According to ML-GW (G₀W₀@HSE06), Sc<sub>2</sub>Mo<sub>3</sub>O<sub>12</sub> (C2) has a predicted energy gap of 5.7 eV.
At the ML-DFT-HSE06 level, AlSeI (Pca2<sub>1</sub>) shows a predicted energy gap of 3.7 eV.
At the ML-DFT-HSE06 level, Ba<sub>3</sub>HfTa<sub>4</sub>O<sub>15</sub> (P3m1) shows a predicted energy gap of 4.4 eV.
At the ML-DFT-HSE06 level, ZnBeW<sub>2</sub>N<sub>4</sub> (P3m1) shows a predicted energy gap of 1.0 eV.
At the ML-DFT-HSE06 level, MgWO<sub>4</sub> (P3<sub>1</sub>21) shows a predicted energy gap of 6.6 eV.
According to an ML model of an optimally tuned hybrid with spin-orbit coupling, Zn<sub>2</sub>AlNbO<sub>6</sub> (P2<sub>1</sub>/c) has a predicted energy gap of 5.1 eV.
According to ML-DFT-HSE06, RbPa(BO3)2 (C2/c) has a predicted energy gap of 5.1 eV.
According to ML-GW (G₀W₀@r²SCAN), Sn<sub>2</sub>C<sub>2</sub>S<sub>6</sub> (Pc) has a predicted energy gap of 2.9 eV.
According to ML-DFT-HSE06, BaMg2V2O8 (P1) has a predicted energy gap of 5.2 eV.
At the ML model of an optimally tuned hybrid with spin-orbit coupling level, HgSnS3 (P21/m) shows a predicted energy gap of 1.6 eV.
According to ML-DFT-HSE06, Ge2SeI2 (R-3m) has a predicted energy gap of 1.5 eV.
At the ML-DFT-HSE06 level, Cs<sub>2</sub>Cu<sub>3</sub>Po<sub>6</sub>I<sub>2</sub>Br<sub>11</sub> (P2<sub>1</sub>/c) shows a predicted energy gap of 1.6 eV.
According to ML-DFT-HSE06, YTa<sub>7</sub>O<sub>19</sub> (P-6c2) has a predicted energy gap of 4.8 eV.
At the ML-DFT-HSE06 level, Cd<sub>29</sub>In<sub>2</sub>Te<sub>24</sub>S<sub>8</sub> (P-42m) shows a predicted energy gap of 1.3 eV.
According to ML-DFT-HSE06, IrZnRb<sub>2</sub> (P4<sub>2</sub>/mnm) has a predicted energy gap of 0.0 eV.
According to ML-DFT-HSE06, LuSc<sub>2</sub>MnGaO<sub>9</sub> (P-3) has a predicted energy gap of 2.0 eV.
According to ML-DFT-HSE06, LiPF6 (P-4n2) has a predicted energy gap of 10.3 eV.
At the ML-DFT-HSE06 level, C10H10N2CuS8 (P21/c) shows a predicted energy gap of 0.8 eV.
At the ML-DFT-HSE06 level, Sc<sub>5</sub>NCl<sub>8</sub> (C2/m) shows a predicted energy gap of 0.1 eV.
At the ML-GW (G₀W₀@r²SCAN) level, Sr<sub>6</sub>OS<sub>5</sub> (C2/m) shows a predicted energy gap of 4.5 eV.
At the ML-DFT-HSE06 level, MgAl2Te2S2 (C2) shows a predicted energy gap of 3.1 eV.
According to ML-DD-RSH-CAM with spin-orbit coupling, Mg4BeCd3Te8 (I-42d) has a predicted energy gap of 2.9 eV.
According to ML-DFT-HSE06, C7H12N12O4S (P-1) has a predicted energy gap of 3.8 eV.
According to ML-DFT-HSE06, Ca<sub>5</sub>Bi<sub>2</sub> (C2/c) has a predicted energy gap of 0.0 eV.
At the ML-G0W0 with spin-orbit coupling level, SrO<sub>2</sub> (I4/mmm) shows a predicted energy gap of 6.0 eV.
At the ML-DFT-HSE06 level, Ni<sub>12</sub>P<sub>5</sub> (I-43m) shows a predicted energy gap of 0.0 eV.
At the ML-DFT-HSE06 level, AgSc<sub>3</sub>N<sub>2</sub> (P6<sub>3</sub>/mmc) shows a predicted energy gap of 0.0 eV.
At the ML-DFT-HSE06 level, Zr36OsAu17C18 (P4mm) shows a predicted energy gap of 0.0 eV.
At the ML-GW (G₀W₀@r²SCAN) level, BaGa<sub>2</sub>O<sub>4</sub> (P6<sub>3</sub>22) shows a predicted energy gap of 5.6 eV.
At the ML-DD-r²SCANH with spin-orbit coupling level, Sr<sub>2</sub>LaSbO<sub>6</sub> (R-3) shows a predicted energy gap of 7.0 eV.
According to ML-DFT-HSE06, Ce<sub>2</sub>N<sub>3</sub> (Ia-3) has a predicted energy gap of 1.4 eV.
According to ML-DFT-HSE06, C<sub>4</sub>H<sub>2</sub>Cl<sub>2</sub>N<sub>4</sub>O<sub>2</sub> (C2/c) has a predicted energy gap of 3.6 eV.